Output of a DFT surrogate for real and hypothetical materials

- amorphous Al0.09As0.3Sb0.09P0.52: ML-r²SCAN (remark: a learned potential made the glass) static dielectric constant 16.1
- HgAg7InS6 [P-1]: ML-r2SCAN and r2SCAN+rVV10 static relative permittivity 17.6
- InSbSe [Cm], P dopant on a Se site, under the most favorable growth conditions for the defect: ML-r2SCAN+rVV10 with HSE06 band edges (remark: further charges may be stable) formation energy with the Fermi level at midgap 0.71 eV
- ScTa3Lu12Se28 [R3m]: ML-HSE06 predicted electronic band gap 0.22 eV
- PtAl2 on 4H-SiC(000-1): ML-r2SCAN with HSE06 band edges (remark: this method failed a lab check) φ_Bn 1.42 eV
- amorphous In0.16As0.55Te0.29: ML-r2SCAN with HSE06's shift (remark: a learned potential made the glass; this method failed a lab check) predicted Tauc bandgap E_g 0.67 eV
- As3Se2 [Aem2], Se_i diffusion, ion charge: -2, path: the easiest: ML-r2SCAN+rVV10 on a learned potential's paths migration barrier 0.54 eV
- GaSiTe [P63mc]: ML-r2SCAN+rVV10 (remark: without LO-TO splitting) top zone-centre optical mode 462 cm-1